Within ML-r2SCAN+rVV10, RuAl(110) on PbF2(111) (fluorite structure) (remark: this method failed a lab check) is found to have an interfacial work of separation of 0.9 J m-2.
Sr3Se2S in P-3m1 was studied in ML-HSE06, where its estimated bandgap energy equals 3.1 eV.
Within ML-r2SCAN with HSE06's shift, amorphous silicon strontium oxynitride (Si0.94Sr0.06O1.225N0.476) (remark: a learned potential made the glass; this method failed a lab check) is found to have an estimated optical band gap E_g from the Tauc plot of 5.5 eV.
ordered Na0.5Li0.5VCrO6 in No. 12 was studied in ML-r2SCAN+rVV10, where its bulk modulus K equals 44 GPa.
Within ML-r2SCAN, intermetallic La2NiRhZn4 in No. 38 is found to have a plasma frequency ω_p of 3.7 eV.
Within ML-r2SCAN, Ce(SeH)2Cl in No. 11 is found to have a formation enthalpy of -1.2 eV/atom.
Within ML-r2SCAN, Pb3Ru on amorphous Al2O3 (remark: a learned potential made the glass; this method failed a lab check) is found to have a WF_eff of 4.1 eV.
intermetallic Co5Pt4 in No. 139 was studied in ML-r2SCAN, where its G equals 90 GPa.